ZnSe (110) deposited on YF3 (010)
functional: ML-r²SCAN+rVV10 with HSE06 band edges
VBM of the film relative to the substrate: 5.08 eV

ZnTe (110) deposited on AlAs (110), lattice match 2
functional: ML-r²SCAN+rVV10 with HSE06 band edges
VBM of the film relative to the substrate: 0.23 eV

RbNdSe2 (10-11) deposited on MnSe (100)
functional: ML-r²SCAN+rVV10 with HSE06 band edges
remark: 4f levels left out
VBM of the film relative to the substrate: -1.03 eV

cubic GeTe (100) deposited on NbBO4 (100)
functional: ML-r²SCAN+rVV10 with HSE06 band edges
VBM of the film relative to the substrate: 4.05 eV

monoclinic Al2O3 (100) deposited on AlO2H (100)
functional: ML-r²SCAN+rVV10 with HSE06 band edges
VBM of the film relative to the substrate: 0.63 eV

BaZrN2 (001) deposited on Nd2O2S (0001)
functional: ML-r²SCAN+rVV10 with HSE06 band edges
remark: 4f levels left out
VBM of the film relative to the substrate: 1.53 eV

BaWO4 (001) deposited on orthorhombic CsPbBr3 (010)
functional: ML-r²SCAN+rVV10 with HSE06 band edges
VBM of the film relative to the substrate: -2.71 eV

InP (100) deposited on NaBr (100), lattice match 2
functional: ML-r²SCAN+rVV10 with HSE06 band edges
VBM of the film relative to the substrate: 2.45 eV

PtO2 (110) deposited on BaHCl (001)
functional: ML-r²SCAN+rVV10 with HSE06 band edges
VBM of the film relative to the substrate: -0.04 eV

CsF (100) deposited on NaRhO2 (10-14), lattice match 3
functional: ML-r²SCAN+rVV10 with HSE06 band edges
VBM of the film relative to the substrate: -3.91 eV

CaWO4 (101) deposited on MgO (100)
functional: ML-r²SCAN+rVV10 with HSE06 band edges
VBM of the film relative to the substrate: -1.03 eV

Mg2SiO4 (100) deposited on RbNdS2 (10-14), lattice match 2
functional: ML-r²SCAN+rVV10 with HSE06 band edges
remark: 4f levels left out
VBM of the film relative to the substrate: -1.95 eV

Bi2O2Se (103) deposited on HfSe3 (001)
functional: ML-r²SCAN+rVV10 with HSE06 band edges
VBM of the film relative to the substrate: 0.19 eV

P63/mmc MoSe2(0001) on C2/m HgCdO2(11-1)
functional: ML-r²SCAN+rVV10 with HSE06 band edges
VBM of the film relative to the substrate: 0.56 eV

R3m GeTe(11-20) on R-3m BaGeF6(11-20)
functional: ML-r²SCAN+rVV10 with HSE06 band edges
VBM of the film relative to the substrate: 5.90 eV

TiO2 (112) [I41/amd] deposited on BaSnO3 (100)
functional: ML-r²SCAN+rVV10 with HSE06 band edges
VBM of the film relative to the substrate: -0.47 eV